Surrogate-model predictions

When the complex formed by substitutional Pd and substitutional N in Si-I is calculated with estimated DFT-HSE06 (remark: shallow levels aren't counted), the E_CBM - E(0/-1) is 0.52 eV.

We ran ML-predicted DFT-HSE06 on Au on Si's site next to interstitial vanadium (V, which isn't a vacancy) in 4H-SiC in P63mc (remark: shallow levels aren't counted) and found that its E_CBM - E(+1/0) is 2.01 eV.